Estimates, from a fitted model

Columns: ML-estimated band gap [electron volts]; ML-estimated total thermal conductivity [W/(cm K)]; ML-estimated point of fusion [K]; ML-estimated highest optical phonon frequency [cm⁻¹]; ML-estimated heat of formation [eV/atom]
Rb2ZnGe3Te8: 1.1 0.0064 800 263 -0.46
Sr4AlN3O: 2.1 0.0160 1700 752 -1.5
GaAs0.6Sb0.4: 0.8 0.123 1100 261 -0.32
tin cadmium selenide (SnCdSe2): 0.9 0.0087 1000 170 -0.50
Na2Zn0.9Mg0.1Ge2S6 (Cc, #9): 3.0 0.0125 930 460 -0.9
iron magnesium chromium oxide (FeMg0.3Cr1.7O4): 2.3 0.067 2100 682 -2.2
BaLiSb3S6: 1.9 0.0070 960 377 -0.9
CsK6CdRu3Br21: 1.4 0.0050 720 261 -1.2
Cs2AgBi0.1In0.9Br6: 2.3 0.00427 820 194 -1.4
GeBiTe3: 0.15 0.0071 840 255 -0.18
potassium zinc platinum selenide (K2Zn0.5Pt0.5Se2): 1.9 0.0084 1100 247 -1.1
Mg0.05In0.95S0.05As0.95: 0.65 0.067 1100 279 -0.31
potassium iridium sulfide (KIrS2) (R-3m, #166): 1.6 0.055 1500 350 -0.8
zinc magnesium tungsten oxide (Zn0.52Mg0.48WO4): 4.0 0.0296 1500 917 -2.4
Hf0.3Zr0.7O2: 5.1 0.0487 2800 772 -3.8
Nd3W0.94Mo0.06Cl3O6 (P63/m): 3.5 0.0153 1700 761 -3.1
Ag2.7Pt0.3Te2Au (I4132, #214): 0.46 0.00298 940 189 -0.13
Rb6SeCl4: 3.8 0.0104 950 166 -1.9
lithium erbium sodium oxide (Li0.15ErNa0.85O2) (Fm-3m, #225): 5.9 0.0326 2100 564 -3.2
Ba0.2Sr0.8Sb2V2O11: 2.4 0.0240 1300 971 -2.2
barium nickel zirconium oxide (BaNi3Zr4O12): 3.2 0.0321 2300 763 -2.9
CuS2Si: 2.8 0.0271 1200 555 -0.63
strontium calcium platinum oxide (Sr3.92Ca0.08PtO6): 2.5 0.0203 2100 585 -2.5
Sr2GeO3: 3.1 0.0195 1600 630 -2.6